Estimated by a model fitted to DFT

fcc Au(110)/fcc Ac(111) by surrogate r2SCAN+rVV10 => interface separation energy 3.17 J/m²
R-3 CrBr3(0001) on F-43m CdSe(110) by surrogate r2SCAN+rVV10 => interface separation energy 0.2 J/m²
fcc Ni(100)/cubic InSb(110) by surrogate r2SCAN+rVV10 (remark: this method failed a lab check: work of separation) => interface separation energy 2.41 J/m²
tetragonal Nb3Si2(111)/rutile IrO2(100) by surrogate r2SCAN+rVV10 => interface separation energy 4.65 J/m²
CuZn(110)/rutile-structured GeO2(100) interface by surrogate r2SCAN+rVV10 (remark: this method failed a lab check: a work of adhesion's change between two substrates) => work of interfacial separation per unit area 1.19 J/m²
Ni(001)/Li2CO3(001) interface by surrogate r2SCAN+rVV10 (remark: this method failed a lab check: a work of adhesion's change between two substrates) => work of interfacial separation per unit area 0.6 J/m²
tetragonal AlInAs2(100) [zincblende (110)]/orthorhombic Rh2S3(010) by surrogate r2SCAN+rVV10 => interface separation energy 1.63 J/m²
hexagonal Ti(10-10)/tetragonal KAlF4(001) by surrogate r2SCAN+rVV10 (remark: this method failed a lab check: work of separation) => interface separation energy 0.43 J/m²
hcp Lu(10-11)/fcc Pt(100) by surrogate r2SCAN+rVV10 => interface separation energy 6.03 J/m²
cubic YP(100)/tetragonal Ba2ZnN2(110) by surrogate r2SCAN+rVV10 (remark: this method failed a lab check: work of separation) => interface separation energy 0.97 J/m²
cubic Ir3Ge7(100)/cubic CaSe(100) by surrogate r2SCAN+rVV10 (remark: this method failed a lab check: work of separation) => interface separation energy 0.99 J/m²
Ag(111)/ZrC(001) interface by surrogate r2SCAN+rVV10 (remark: this method has passed no lab check, and failed one on pairs that react) => work of interfacial separation per unit area 1.57 J/m²
B27-TiB(001)/cubic RuAl(100) by surrogate r2SCAN+rVV10 => interface separation energy 7.85 J/m²
B2 YAg(110)/cubic GaN(110) by surrogate r2SCAN+rVV10 (remark: this method failed a lab check: work of separation) => interface separation energy 2.36 J/m²
Hf(0001)/MoO3(100) interface by surrogate r2SCAN+rVV10 (remark: this method failed a lab check: a work of adhesion's change between two substrates) => work of interfacial separation per unit area 4.98 J/m²
tetragonal Sn(110)/hexagonal K3Bi(0001) by surrogate r2SCAN+rVV10 (remark: this method failed a lab check: work of separation) => interface separation energy 0.78 J/m²
Fd-3m MgCu2(100) on Fm-3m LiBr(100) by surrogate r2SCAN+rVV10 (remark: this method failed a lab check: work of separation) => interface separation energy 0.4 J/m²
tetragonal Nb4O5(201)/cubic Ca(111) by surrogate r2SCAN+rVV10 => interface separation energy 1.8 J/m²
orthorhombic FeP2(101)/cubic SrMnO3(100) by surrogate r2SCAN+rVV10 => interface separation energy 2.89 J/m²
Fe(110)/Ru-ended RuSi(111) interface by surrogate r2SCAN+rVV10 (remark: this method has passed no lab check, and failed one on pairs that react) => work of interfacial separation per unit area 3.84 J/m²
NiAl(110)/Li-ended LiAlO2(101) interface by surrogate r2SCAN+rVV10 (remark: this method failed a lab check: a work of adhesion's change between two substrates) => work of interfacial separation per unit area 0.88 J/m²
tetragonal Mo5Si3(110)/cubic Mo3Ga(110) by surrogate r2SCAN+rVV10 => interface separation energy 5.24 J/m²
δ-NbN(100)/hexagonal Mg(0001) by surrogate r2SCAN+rVV10 => interface separation energy 1.36 J/m²
P63/mmc Cr2AlC(10-10) on Pm-3m PaIr3(110) by surrogate r2SCAN+rVV10 => interface separation energy 3.49 J/m²
Pd(001)/Ta2O5(110) interface by surrogate r2SCAN+rVV10 (remark: this method failed a lab check: a work of adhesion's change between two substrates) => work of interfacial separation per unit area 1.27 J/m²
tetragonal Li2CN2(101)/orthorhombic CaZrO3(100) by surrogate r2SCAN+rVV10 => interface separation energy 0.81 J/m²
Al3Sc(111)/Ta2O5(100) interface by surrogate r2SCAN+rVV10 (remark: this method failed a lab check: a work of adhesion's change between two substrates) => work of interfacial separation per unit area 1.32 J/m²
rhombohedral CaPdF6(01-12)/cubic AlAs(110) by surrogate r2SCAN+rVV10 => interface separation energy 2.06 J/m²
cubic LaCd(100)/orthorhombic ZrPtGe(101) by surrogate r2SCAN+rVV10 => interface separation energy 2.79 J/m²
Cu3Au(111)/Ta2C(01−12) interface by surrogate r2SCAN+rVV10 (remark: this method has passed no lab check, and failed one on pairs that react) => work of interfacial separation per unit area 3.52 J/m²
L21 Co2FeAl(111)/trigonal CaZn2P2(0001) by surrogate r2SCAN+rVV10 (remark: this method failed a lab check: work of separation) => interface separation energy 3.03 J/m²
cubic YMg(110)/α-Pt2Si(100) by surrogate r2SCAN+rVV10 => interface separation energy 3.27 J/m²